Estimated by a model fitted to DFT

{"formula": "monoclinic hafnium oxide", "case": "N interstitial migration, +1 charge state", "xc": "ML-r²SCAN", "migration barrier [eV]": 2.17}
{"formula": "ZnSe", "sg": "F-43m", "case": "Ru migration by the interstitial mechanism, zinc-blende, charge +1", "xc": "ML-estimated HSE", "migration barrier [eV]": 0.63}
{"formula": "bixbyite yttrium oxide", "case": "vacancy-assisted diffusion of substitutional Mn on Y sites, +1 charge state", "xc": "ML-estimated r²SCAN", "migration barrier [eV]": 2.78}
{"formula": "gallium nitride", "case": "vacancy-assisted diffusion of substitutional Te on N sites, neutral", "xc": "ML-r²SCAN", "migration barrier [eV]": 4.64}
{"formula": "ZrO2", "sg": "P42/nmc", "case": "Ni migration by the interstitial mechanism, tetragonal, charge +2", "xc": "estimated r²SCAN", "migration barrier [eV]": 2.25}
{"formula": "rutile titanium dioxide", "case": "vacancy-assisted diffusion of substitutional Br on O sites, +1 charge state", "xc": "ML-HSE", "migration barrier [eV]": 2.52}
{"formula": "zircon-type ZrSiO₄", "case": "vacancy-assisted diffusion of substitutional C on O sites, -2 charge state", "xc": "ML-estimated r²SCAN", "migration barrier [eV]": 3.88}
{"formula": "aluminum nitride", "case": "Mn interstitial migration, +1 charge state", "xc": "estimated r²SCAN", "migration barrier [eV]": 2.18}
{"formula": "hexagonal lanthanum oxide", "case": "Zr interstitial migration, +2 charge state", "xc": "estimated r²SCAN", "migration barrier [eV]": 1.86}
{"formula": "SiC", "sg": "F-43m", "case": "Mo migration by the vacancy mechanism, 3C, on Si's site, paired with a vacancy of Si, charge -2", "xc": "ML-estimated HSE", "migration barrier [eV]": 4.17}
{"formula": "bixbyite indium oxide", "case": "vacancy-assisted diffusion of substitutional Sr on In sites, -4 charge state", "xc": "ML-r²SCAN", "migration barrier [eV]": 2.28}
{"formula": "tetragonal strontium titanate", "case": "H interstitial migration, -1 charge state", "xc": "ML-r²SCAN", "migration barrier [eV]": 1.08}
{"formula": "α-quartz germanium dioxide", "case": "H interstitial migration, -1 charge state", "xc": "estimated r²SCAN", "migration barrier [eV]": 0.63}
{"formula": "ordered zinc-blende GaInAs₂", "case": "Sc interstitial migration, +1 charge state", "xc": "surrogate HSE", "migration barrier [eV]": 0.91}
{"formula": "indium phosphide", "case": "vacancy-assisted diffusion of substitutional Cl on P sites, -1 charge state", "xc": "estimated r²SCAN", "migration barrier [eV]": 2.24}
{"formula": "garnet YAG", "case": "Ru interstitial migration, +3 charge state", "xc": "ML-r²SCAN", "migration barrier [eV]": 1.36}